Machine-learning estimates, not calculations

Calculations on C2/c BiVO4(010) on Fm-3m CaTe(100) with surrogate r²SCAN+rVV10 yield an interfacial work of separation of 0.64 J/m2.
With surrogate r²SCAN+rVV10, we obtain for Pm-3m TiRe(100) on P4/nmm LaSF(001) (remark: this method failed a lab check: work of separation) an interfacial work of separation of 1.93 J/m2.
Calculations on NaCl-type LiI(110) with a hexagonal WN(10-12) overlayer with surrogate r²SCAN+rVV10 (remark: this method failed a lab check: work of separation) yield an interfacial work of separation of 1.09 J/m2.
With surrogate r²SCAN+rVV10, we obtain for tetragonal YSi2(001) with a cubic LaPt2(111) overlayer an interfacial work of separation of 2.93 J/m2.